Calculated results with some random noise added

According to approximate HSE06, a complex of Be substituting for C and one H atom in an interstitial position at nearest-neighbour separation in diamond has a fixed-charge binding energy for Be_C(-1) + H_i(0) → Be_C–H_i(-1) of 4.84 eV.

At the approximate HSE06 level, C on Al's site next to Ge on Al's site in alpha-Al2O3 (R-3c) shows a stabilization energy of the pair in C_Al(-1) + Ge_Al(+1) → C_Al–Ge_Al(0) of 1.14 eV.